Rough figures, taken from calculations and perturbed at random.

Approximate DFT (r2SCAN) predicts the free energy of segregation to grain boundaries for Ru with Os in solid solution (400 K) to be about 0.1 eV.
The approximate DFT (r2SCAN) result for the binding energy (positive if they attract) (Al_Ge(0) + N_O(+2) → Al_Ge–N_O(+2)) of the Al_Ge–N_O pair in α-quartz germanium dioxide (remark: Al_Ge–N_O(+2) has rearranged away from the named sites; the host may rearrange around Al_Ge–N_O(+2); the host may rearrange around N_O(+2)) is 2.06 eV.
For the free energy of segregation to grain boundaries for Cu with Ge in solid solution (750 K), the approximate DFT (r2SCAN) value is about -0.34 eV.
Density functional theory with approximate r2SCAN+rVV10 puts the work of separation for Ru(0001) on SnO2(100) (rutile structure) (remark: the interface didn't stay intact; this method failed a lab check: a work of adhesion's change between two substrates) at 2.05 J/m².
What does approximate r2SCAN+rVV10 give for the work of separation of F-43m GaP(111)B on Fd-3m C(111)? 4.23 J/m².
